Estimated by a model fitted to DFT

Compound & Theory & Remark & Work of separation W$_{sep}$ [J/m²] \\
\hline
PdGa (111) on top of Pb (100) & estimated r2SCAN+rVV10 & - & 1.92 \\
YRh$_2$ (111) on top of Ir (111) & estimated r2SCAN+rVV10 & - & 4.34 \\
SrIn$_2$P$_2$ (0001) on top of LaSeF (0001) & estimated r2SCAN+rVV10 & - & 0.99 \\
NaErS$_2$ (10-14) on top of cubic ZnS (110) & estimated r2SCAN+rVV10 & - & 0.66 \\
Ni$_3$Si (100) on top of InGaAs$_2$ (100) [zincblende (110)] & estimated r2SCAN+rVV10 & this method failed a lab check: work of separation & 3.15 \\
Pm-3m Sr3BiN(110) on F-43m SiC(110) & estimated r2SCAN+rVV10 & - & 1.98 \\
HgIn (10-14) on top of HfSiO$_4$ (110) & estimated r2SCAN+rVV10 & this method failed a lab check: work of separation & 0.4 \\
I4/mmm WSi2(001) on P63/mmc Dy(0001) & estimated r2SCAN+rVV10 & - & 3.87 \\
Zr (10-10) on top of MgI$_2$ (01-11) & estimated r2SCAN+rVV10 & this method failed a lab check: work of separation & 1.17 \\
Fm-3m DyH2(110) on Fd-3m LiZn(111) & estimated r2SCAN+rVV10 & - & 1.19 \\
Nb (110) on top of SrTe (100) & estimated r2SCAN+rVV10 & this method failed a lab check: work of separation & 1.11 \\
Y(0001) on SiO2(001) (α-cristobalite structure) & estimated r2SCAN+rVV10 & this method failed a lab check: a work of adhesion's change between two substrates & 3.22 \\